monoclinic Ca1 Mg1 O6 Te2 in P21/c, No. 14, substitutional carbon impurity at the calcium site (CCa) / ML-DFT-HSE06 (remark: further charges may be stable) / E(-/0) - E_VBM 3.47 eV
In0.25Al0.1875Ga0.5625As/In0.25Al0.75As0.4375Sb0.5625 heterojunction, coherently strained to (001)-oriented GaAs / ML-HSE06 with spin–orbit coupling (remark: this method failed a lab check) / valence-band offset (In0.25Al0.1875Ga0.5625As minus In0.25Al0.75As0.4375Sb0.5625) -0.52 eV
rhombohedral Co1 F37 Li2 Sn3 V4 in R3m, No. 160 / ML-r2SCAN+U+rVV10 / shear modulus G 13.5 GPa
hexagonal Co1 Sb2 Te6 Tl1 Y6 in P63/mmc, No. 194 / ML-r2SCAN+rVV10 / E_form -1.31 eV/atom